Properties predicted by machine learning for known or invented materials (not first-principles results).

compound  theory  remark  conduction-band offset (β-Al1.25In0.25Ga0.5O3 minus β-Al0.75In0.5Ga0.75O3) [eV]
β-Al0.75In0.5Ga0.75O3/β-Al1.25In0.25Ga0.5O3 interface, pseudomorphic on β-Ga2O3(001)  an ML model of a dielectric-dependent hybrid + SOC  this method failed a lab check  0.61